Rough figures, taken from calculations and perturbed at random.

Approximate r²SCAN with HSE06 band edges puts the electron barrier for the Ru–GaP (001) interface (remark: this method failed a lab check: a barrier's change between two contacts on one III–V crystal; this method failed a lab check: a barrier's change between two nitrides or other such compounds on Si or Ge) at about 1.43 eV.
As for the Bi₂OS₂ (001) [P4/nmm]/Al₅C₃N (0001) [P6₃/mmc] interface, the work of separation with approximate r²SCAN+rVV10 comes out at about 0.4 J/m².
Applied to Hf on Al's site next to a vacancy of N in wurtzite AlN (P63mc), approximate hybrid DFT (HSE06) gives the binding energy (positive if they attract) (between neutral defects) as 2.5 eV.
The approximate r²SCAN+rVV10 with HSE06 band edges conduction offset (film less substrate) for the Y₂SiO₅ (101̄) [C2/c]/ZnTe (110) [F4̄3m] interface is 1.42 eV.
Method: approximate hybrid DFT (HSE06); property: metastable transition level above valence band (0/-1); structure: a nitrogen substitutional on oxygen next to a titanium substitutional on hafnium in HfZrO₄ (#7, chemically ordered alloy); value: about 1.5 eV.
For a system consisting of the AlP (110) [F4̄3m]/Ca₃SnO (110) [Pm3̄m] interface, the approximate r²SCAN+rVV10 with HSE06 band edges conduction offset (film less substrate) is -0.27 eV.
For a lutetium substitutional on hafnium next to copper at an interstitial site in monoclinic HfO₂ (#14), approximate hybrid DFT (HSE06) gives the transition level below conduction band (0/-2) as 0.8 eV.
Question: For a germanium substitutional on silicon next to a carbon vacancy in 4H-SiC (#186), what is the binding energy (positive if they attract) (Ge_Si(0) + v_C(-1) → Ge_Si–v_C(-1)) in approximate hybrid DFT (HSE06)? Answer: 0.4 eV.
With approximate PBE0, the binding energy (positive if they attract) (F_O(+1) + v_In(+1) → F_O–v_In(+2)) for F on O's site next to a vacancy of In in bixbyite In2O3 (Ia-3) (remark: the host may rearrange around F_O–v_In(+2); the host may rearrange around v_In(+1)) is about 0.5 eV.
